Note: every value here is a machine-learned estimate of the named method's result; none was calculated or measured. Some random noise has been added.

The interface segregation energy (referenced to the dopant inside the semiconductor, negative if the best interface site attracts it) for the Al-on-Si substitution at the interface between alpha-FeSi2 and Si(001) (remark: an idealized interface), according to ML-r2SCAN, is -1.9 eV.
Evaluating the best-site segregation energy (interface minus semiconductor interior) for a single Hf interstitial at the buried interface of HfRh-covered Si(001) (remark: an idealized interface) with ML-r2SCAN gives about -3.4 eV.
Question: For the N interstitial at the ZrH/Si(110) interface (remark: an idealized interface), what is the segregation energy (dopant energy at the best interface site minus that inside the semiconductor) in ML-r2SCAN? Answer: -3.09 eV.
Applied to an interstitial Fe atom placed at the V2C-on-Si(001) interface (remark: an idealized interface), ML-r2SCAN gives the solute segregation energy (energy with the dopant at its preferred interface site less that with it in the semiconductor) as -2.42 eV.
The value we adopt for the ML-r2SCAN dopant segregation energy (positive if the dopant prefers the semiconductor interior to every interface site) of Fe at an interstitial site at the interface between Mo3Ga and Si(001) (remark: an idealized interface) is -2.52 eV.
The predicted interface segregation energy for interstitial N at the junction of Au3Cu (relaxed from COD 1510492) and Si(001) (remark: an idealized interface), using ML-r2SCAN, is -1.3 eV.
Modelling one Cl atom in an interstitial position at the Si(110) face beneath a layer of SrGe (remark: an idealized interface) with ML-r2SCAN, one finds that the segregation energy is -4.5 eV.
For an extra Ni atom between lattice sites at the interface of SiGe(001) with an overlayer of Ru (remark: an idealized interface), the energy of segregation (dopant at the optimal interface site minus dopant in the semiconductor) at the ML-r2SCAN level of theory is -1.7 eV.
The table lists the ML-r2SCAN segregation energy (best interface site versus semiconductor bulk, negative values favour pile-up) for Mn at an interstitial site at the interface that Si(001) forms with CaAl2 (remark: an idealized interface) as -1.24 eV.
If ML-r2SCAN is used for the Se_Si substitutional defect at the interface between amorphous Dy0.6Hf0.4O1.7 and SiGe3(001) (remark: an idealized interface; a learned potential made the glass), the resulting interfacial segregation energy (energy at the preferred interface site, taking the semiconductor interior as zero) is about -2.23 eV.
